# Estimates from a network trained on simulations

Task: estimate the ML-DFT-r2SCAN result for RbCr5S8 in C2/m (at 300 K).
Answer: lattice thermal conductivity (c) 3.06 W/(m K)

Q: What does ML-DFT-r2SCAN give for Ca1 O6 Sr2 W1 in I4/m?
A: The highest longitudinal phonon frequency at gamma is 807 cm-1.

Task: estimate the ML-DFT-r2SCAN result for La2OF4 in R-3m.
Answer: vibrational free energy (1000 K) -309 meV/atom

Task: estimate the ML-DFT-r2SCAN result for Cu3 Mg6 O6 Se2 Te1 in I4mm.
Answer: widest phonon gap 2 cm-1

Task: estimate the ML-DFT-r2SCAN result for Ca1 O4 Pd2 in R3m.
Answer: isochoric specific heat at 298 K 0.441 J/(g K)

Q: What does ML-r²SCAN+U+rVV10 give for Mn1 O6 Si2 in P-1?
A: The electron density of states mass is 10.8 m_e.

Task: estimate the ML-r²SCAN with spin–orbit coupling result for C6H8KBiO4 in C2/c.
Answer: valence spin splitting coefficient α 0.0000 eV Å

Task: estimate the ML-DFT-r2SCAN result for Ga2 Si1 Ti1 in P4/mmm.
Answer: least unscreened plasma energy over polarisations 5.91 eV

Q: What does ML-DFT-r2SCAN give for Mn2YCu2AlO7 in Ima2?
A: The cohesive energy is 5.46 eV/atom.

Task: estimate the ML-DFT-r2SCAN result for Al1 Ni6 Sn1 in P-6m2.
Answer: interband ε2 (1.5 eV) 33.0

Q: What does ML-r²SCAN+U and HSE06 give for Fe1 La1 O6 Ru1 Sr1 in Pc?
A: The refractive index is 2.54.

Task: estimate the ML-r²SCAN+rVV10 result for Cs2 Gd1 S4 Sc1 in P-3m1.
Answer: hydrostatic bulk modulus 51 GPa